These calculated values have been blurred a little, so none is exact

| Compound | Symmetry | Case | Functional | Remark | Result |
|---|---|---|---|---|---|
| monoclinic zirconia | - | F–vacancy pair moving on the O sublattice, 1+ charge state | approximate HSE06 | - | migration energy barrier E_m parallel to the (1 0 0) plane 3.28 eV |
| zinc blende aluminum arsenide | - | F_{i} diffusion, 1- charge state | approximate r2SCAN | - | migration barrier for 3D diffusion 1.27 eV |
| SnO2 | P42/mnm | Ag migration by the interstitial mechanism, rutile, charge +1 | approximate r2SCAN | - | E_m along [0 0 1] 0.27 eV |
| bulk 2H-tungsten disulfide | - | Au_{i} diffusion, 1+ charge state | approximate HSE06 | r2SCAN's barrier changed by -0.10 eV from the smaller supercell to the larger, so it may not be converged in the cell's size | migration energy barrier E_m parallel to the (0 0 1) plane 0.21 eV |
| rock salt magnesium oxide | - | Au_{i} diffusion, 1+ charge state | approximate r2SCAN | - | migration barrier for 3D diffusion 0.29 eV |